Machine-learning estimates, not calculations

SiC (space group P63mc), O_i in the +2 charge state, 4H
functional: surrogate r2SCAN
energy barrier for diffusion (excluding formation): 3.34 eV

wurtzite BeO (space group P63mc), nearest-neighbour configuration of an extra Cl atom between lattice sites and a vacant Be site
functional: estimated HSE06
E_B (neutral): 7.08 eV

zinc-blende GaAs, In occupying one Ga site directly beside one Sn atom in place of a host Ga atom
functional: ML-estimated HSE06
neutral-state association energy: -0.02 eV

Si-I, Ag occupying one Si site paired with a single Ga atom replacing Si at nearest-neighbour distance
functional: surrogate HSE06
remark: shallow levels aren't counted
transition level above valence band (0/-1): 0.66 eV

InGaZnO4 (space group P2/m), Nb on In's site next to Sc on In's site, an ordered alloy
functional: ML-estimated HSE06
E_B (neutral): 0.17 eV

HfO2 (space group Pca21), 1NN complex of the Re_Hf substitutional defect with Al on the Hf sublattice
functional: estimated HSE06
binding energy (positive if they attract) (Al_Hf(-1) + Re_Hf(-1) → Al_Hf–Re_Hf(-2)): -0.02 eV

Y2O3 (space group Ia-3), Cd migration by the interstitial mechanism, bixbyite, charge 0
functional: ML-HSE06
diffusion barrier: 1.05 eV

α-quartz SiO2, complex of B on the Si site and a N_i interstitial
functional: estimated HSE06
remark: shallow levels aren't counted
ε(+1/0) referenced to the valence band edge: 2.09 eV

α-Al2O3, Ta on Al's site next to interstitial C
functional: estimated HSE06
remark: shallow levels aren't counted
ε(+1/0) − E_V: 4.05 eV

ZrO2 (space group P21/c), Fe_i [+1], monoclinic
functional: ML-estimated r2SCAN
diffusion barrier: 2.67 eV

monoclinic Ga2O3, nearest-neighbour pair of the Se-on-O substitution and Mg at a site normally held by Ga
functional: estimated HSE06
pair binding energy (Mg_Ga(-1) + Se_O(0) → Mg_Ga–Se_O(-1)): -0.08 eV

c-BN, C in place of one N atom paired with a Co interstitial
functional: ML-predicted HSE06
remark: shallow levels aren't counted
(+1/0) level measured from the valence band maximum: 2.95 eV

anatase TiO2, P_Ti-S_O complex
functional: ML-predicted HSE06
remark: shallow levels aren't counted
+8/+7 thermodynamic level (from VBM): 0.33 eV

zinc-blende ZnSe, nearest-neighbour pair of the V_Zn defect and an extra Mn atom between lattice sites
functional: ML-estimated HSE06
reaction energy gain for v_Zn(-2) + Mn_i(+2) → v_Zn–Mn_i(0): 2.59 eV

C, Fe interstitial, q = 0, diamond-cubic
functional: ML-predicted r2SCAN
migration barrier: 1.88 eV

α-quartz GeO2 (space group P3121), Nb_Ge-V_O pair
functional: estimated HSE06
E_B (neutral): 0.32 eV

rock-salt MgO, Te_O substitutional defect immediately neighbouring a single F interstitial
functional: surrogate HSE06
binding energy, neutral complex from neutral partners: 1.72 eV

wurtzite GaN (space group P63mc), first-neighbour pair formed by the Ba_Ga substitutional defect and substitutional Sr on the Ga site
functional: surrogate HSE06
E_B (neutral): 0.79 eV

zinc-blende InP, diffusing Cd interstitials [0]
functional: estimated HSE06
long-range migration barrier: 0.86 eV

bixbyite In2O3, nearest-neighbor pair of a Cu_i interstitial and Ta replacing an In atom
functional: estimated HSE06
remark: shallow levels aren't counted
location of ε(+3/+2) above the valence band edge: 2.44 eV

zinc-blende GaP, Ga at a P site paired with the P vacancy
functional: estimated HSE06
binding energy for all-neutral constituents: 1.32 eV

Ge (space group Fd-3m), P migration by the interstitial mechanism, diamond-cubic, charge -1
functional: ML-r2SCAN
migration barrier: 0.62 eV

wurtzite AlN (space group P63mc), Zn on Al's site next to interstitial Li
functional: ML-predicted HSE06
remark: shallow levels aren't counted
ε(+1/0) − E_V: 0.29 eV